Estimated by a model fitted to DFT

Formula & Symmetry & Case & Functional & Remark & Result \\
\hline
TiO2 & P42/mnm & interstitial zirconium diffusion, rutile, charge +2 & ML-HSE06 & - & diffusion barrier 1.72 eV \\
AlN & P63mc & mobile interstitial Sb [+5], wurtzite & surrogate r2SCAN & - & migration barrier 3.17 eV \\
α-Al2O3 & - & F on O's site next to Ta on Al's site & ML-predicted HSE06 & shallow levels aren't counted & -2/-3 level, VBM-referenced 7.35 eV \\
SiO2 & P3221 & interstitial B atom in charge state +1, α-quartz & ML-r2SCAN & - & energy barrier for diffusion (excluding formation) 1.69 eV \\
monoclinic HfO2 & - & nearest-neighbour pair of a single Re atom replacing Hf and Nb on the Hf sublattice & ML-HSE06 & - & complex binding energy, Nb_Hf(+1) + Re_Hf(+3) → Nb_Hf–Re_Hf(+4) -0.46 eV \\
ZrO2 & P21/c & migration of interstitial niobium, monoclinic, charge +3 & ML-predicted HSE06 & - & energy barrier for diffusion (excluding formation) 2.33 eV \\
Si & Fd-3m & Lu migration by the interstitial mechanism, diamond-cubic, charge +1 & ML-estimated r2SCAN & - & migration barrier 1.74 eV \\
Hf0.5Zr0.5O2 in hafnia's polar orthorhombic form, with Hf and Zr in alternate (001) planes & - & nearest-neighbor pair of an Y atom occupying a Hf site and Li on the Hf site & surrogate HSE06 & - & binding energy with pair and constituents neutral 1.1 eV \\
4H-SiC & P63mc & C-site Sn complexed with Si-site vanadium & surrogate HSE06 hybrid DFT & - & binding energy (positive if they attract) (Sn_C(0) + vanadium_Si(+1) → Sn_C–vanadium_Si(+1)) 1.28 eV \\
monoclinic Ga2O3 & - & complex of an interstitial Ga atom and Cd at a site normally held by Ga at nearest-neighbour separation & ML-predicted HSE06 & - & charge-neutral pair binding energy 4.02 eV \\
bixbyite In2O3 & Ia-3 & interstitial Mn paired with the Ca_In substitutional defect at nearest-neighbour distance & estimated HSE06 & shallow levels aren't counted & (+3/+2) level measured from the valence band maximum 1.06 eV \\
diamond & - & 0 state of diffusing Mg interstitials & estimated HSE06 & - & kinetic barrier to long-range diffusion 1.95 eV \\
GaN & P63mc & P(Ga) diffusing via V(Ga), q = -3, wurtzite & surrogate HSE06 & - & migration enthalpy 2.96 eV \\
β-Si3N4 & - & Zn atom occupying a Si site beside Re on the Si site & ML-estimated HSE06 & - & binding energy of the 0 complex 1.89 eV \\
wurtzite ZnO & P63mc & interstitial F next to interstitial vanadium (V, which isn't a vacancy) & estimated HSE06 & - & binding energy (positive if they attract) (F_i(-1) + vanadium_i(+1) → F_i–vanadium_i(0)) 0.95 eV \\
zircon, ZrSiO4 & - & substitutional Ca on the Si site immediately neighbouring the Ti-on-Zr substitution & estimated HSE06 & - & defect-pair binding energy for Ca_Si(+2) + Ti_Zr(0) → Ca_Si–Ti_Zr(+2) 0.79 eV \\